AsGe2Mg2P3(100) slab (C2), from the bulk band edges by ML-DFT-HSE06 -> ionization potential 5.78 eV
Cu2GeSe4Zn(102) slab (I-42m), from the bulk band edges by ML-DFT-r2SCAN -> ionization potential 5.18 eV
S4W(10-1) slab (P1), from the bulk band edges by ML-DFT-HSE06 -> ionization potential 5.51 eV
LiDySe2 (R-3m), (0001) surface, from the bulk band edges by ML-DFT-HSE06 (remark: 4f levels left out) -> ionization potential 4.81 eV
Nb2S5(010) slab (Pmmn), from the bulk band edges by ML-DFT-r2SCAN -> ionization potential 5.60 eV
CSi(10-10) slab (P6_3mc), from the bulk band edges by ML-DFT-HSE06 -> ionization potential 6.17 eV
CuF4NO(310) slab (I4cm), from the bulk band edges by ML-DFT-HSE06 -> ionization potential 9.53 eV
SrCa2WN4 (Pbca), (211) surface, from the bulk band edges by ML-DFT-r2SCAN -> ionization potential 3.71 eV
GeN2Zn(010) slab (Pna2_1), from the bulk band edges by ML-DFT-HSE06 -> ionization potential 6.86 eV
F6InLiSr(20-21) slab (P312), from the bulk band edges by ML-DFT-r2SCAN -> ionization potential 9.40 eV
Sr(H2PO4)2·H2O(010) slab (P-1), from the bulk band edges by ML-DFT-HSE06 -> ionization potential 8.60 eV
Sc3TaO7 (Cmcm), (011) surface, from the bulk band edges by ML-DFT-HSE06 -> ionization potential 7.56 eV